Estimated by a model fitted to DFT

According to ML-predicted r²SCAN+rVV10, the hexagonal Sc$_5$Ge$_3$(10$\bar{1}$0)/orthorhombic CsPbBr$_3$(010) interface (remark: this method failed a lab check: work of separation) has an ideal work of separation (W$_{sep}$) of 1.4 J m-2.
According to ML-predicted r²SCAN+rVV10, the CaFe2O4-type SrY$_2$O$_4$(001)/orthorhombic K$_2$PtS$_2$(001) interface has an ideal work of separation (W$_{sep}$) of 0.5 J m-2.
At the ML-predicted r²SCAN+rVV10 level, the hcp Os(10$\bar{1}$1)/δ-Ni$_2$Si(100) interface shows an ideal work of separation (W$_{sep}$) of 4.7 J m-2.
According to ML-predicted r²SCAN+rVV10, the α-Ti$_3$SiC$_2$(0001)/cubic TiIr$_3$(110) interface has an ideal work of separation (W$_{sep}$) of 5.9 J m-2.
According to ML-predicted r²SCAN+rVV10, a W(110)/O-terminated delafossite-structured PtCoO$_2$(0001) stack (remark: this method has passed no lab check, and failed one on pairs that react) has a separation work of 4.2 J m-2.
According to ML-predicted r²SCAN+rVV10, the B2 HoRh(110)/hexagonal ScB$_2$(0001) interface has an ideal work of separation (W$_{sep}$) of 4.4 J m-2.
According to ML-predicted r²SCAN+rVV10, the cubic CuI(110)/tetragonal GeO$_2$(110) interface has an ideal work of separation (W$_{sep}$) of 0.6 J m-2.
According to ML-predicted r²SCAN+rVV10, the α-Al(100)/orthorhombic Sc$_2$Te$_3$(001) interface (remark: this method failed a lab check: work of separation) has an ideal work of separation (W$_{sep}$) of 0.6 J m-2.
At the ML-predicted r²SCAN+rVV10 level, P63/mmc Ti(10-10) on Fm-3m Ni(110) shows an ideal work of separation (W$_{sep}$) of 5.7 J m-2.
At the ML-predicted r²SCAN+rVV10 level, Fm-3m Ni(100) on P63/mmc BaAgSb(0001) (remark: this method failed a lab check: work of separation) shows an ideal work of separation (W$_{sep}$) of 0.9 J m-2.
At the ML-predicted r²SCAN+rVV10 level, the cubic GaAs(111)A/trigonal CaZn$_2$As$_2$(0001) interface shows an ideal work of separation (W$_{sep}$) of 1 J m-2.
According to ML-predicted r²SCAN+rVV10, the cubic Nb$_3$Ge(111)/monoclinic Pt$_6$Si$_5$(001) interface has an ideal work of separation (W$_{sep}$) of 4.4 J m-2.
According to ML-predicted r²SCAN+rVV10, a Pt(111)/rock salt-structured TaC(001) stack (remark: this method has passed no lab check, and failed one on pairs that react) has a separation work of 3.4 J m-2.
At the ML-predicted r²SCAN+rVV10 level, the bcc Na(111)/orthorhombic ZrPtGe(101) interface shows an ideal work of separation (W$_{sep}$) of 1.4 J m-2.
At the ML-predicted r²SCAN+rVV10 level, the α-Ga(111)/monoclinic Ba$_2$ZnO$_3$(001) interface (remark: this method failed a lab check: work of separation) shows an ideal work of separation (W$_{sep}$) of 1.2 J m-2.
According to ML-predicted r²SCAN+rVV10, R-3m BaSiF6(10-10) on Fm-3m BaS(100) has an ideal work of separation (W$_{sep}$) of 0.3 J m-2.